Surrogate-model predictions

ML-estimated r²SCAN+rVV10 gives an Au (110) (Fm-3m)/PdCoO2 (0001) (R-3m) stack an interfacial work of separation of 3.24 J m⁻². ML-estimated r²SCAN+rVV10 predicts that an IrGe (011) (Pnma)/BaGeO3 (001) (P212121) stack (remark: this method failed a lab check: work of separation) has an interfacial work of separation of 1.05 J m⁻². ML-estimated r²SCAN+rVV10 gives Pb(001) on PtSi(011) (MnP structure) (remark: this method has passed no lab check, and failed one on pairs that react) an interfacial work of separation of 1.35 J m⁻². ML-estimated r²SCAN+rVV10 predicts that a MgCu2 (100) (Fd-3m)/Ta2Si (101) (I4/mcm) stack has an interfacial work of separation of 3.19 J m⁻².